Surrogate-model predictions

## NbTe4(110) (P4/mcc)/Na4OI2(001) (I4/mmm)
ML-predicted r2SCAN+rVV10 results
remark: this method failed a lab check: work of separation
work of separation: 0.17 J/m²

## Tl(0001) on LiGaO2(010) (β-NaFeO2 structure)
ML-predicted r2SCAN+rVV10 results
remark: this method failed a lab check: a work of adhesion's change between two substrates
work of separation: 0.57 J/m²